Estimated by a model fitted to DFT

Crystal; Symmetry; System; Method; Result
3C-SiC; F-43m; P on Si's site next to interstitial F; ML-estimated DFT-HSE06; binding energy of the complex ((P_Si–Fᵢ)⁰ formed from P_Si⁺ + Fᵢ⁻, positive means attraction) 0.41 eV
α-Al2O3; R-3c; P on Al's site next to Si on Al's site; estimated DFT-HSE06; binding energy of the complex ((P_Al–Si_Al)³⁺ formed from P_Al²⁺ + Si_Al⁺, positive means attraction) -0.65 eV
2H-AlN; -; Zn–Sn complex (Zn_Al–Sn_Al); ML-estimated DFT-HSE06; binding energy of the complex ((Sn_Al–Zn_Al)⁺ formed from Sn_Al⁺ + Zn_Al⁰, positive means attraction) 0.1 eV
wurtzite GaN; P63mc; Ca on Ga's site next to interstitial Cl; ML-DFT-HSE06; binding energy of the complex ((Ca_Ga–Clᵢ)⁺ formed from Ca_Ga⁰ + Clᵢ⁺, positive means attraction) 0.8 eV
low quartz (SiO₂); -; P–Mg complex (P_O–Mg_Si); estimated DFT-HSE06; binding energy of the complex ((Mg_Si–P_O)²⁻ formed from Mg_Si²⁻ + P_O⁰, positive means attraction) 0.61 eV
β-Ga2O3; C2/m; Se on O's site next to interstitial Cr; ML-DFT-HSE06; binding energy of the complex ((Se_O–Crᵢ)²⁺ formed from Se_O⁰ + Crᵢ²⁺, positive means attraction) 0.11 eV
diamond cubic Si; Fd-3m; interstitial C next to interstitial vanadium (V, which isn't a vacancy); ML-estimated DFT-HSE06; binding energy of the complex ((Cᵢ–vanadiumᵢ)⁰ formed from Cᵢ⁰ + vanadiumᵢ⁰, positive means attraction) 2.29 eV
rutile TiO2; -; complex formed by a K dopant on a Ti site and an interstitial H atom; estimated DFT-HSE06; binding energy of the complex ((K_Ti–Hᵢ)⁰ formed from K_Ti⁻ + Hᵢ⁺, positive means attraction) 0.32 eV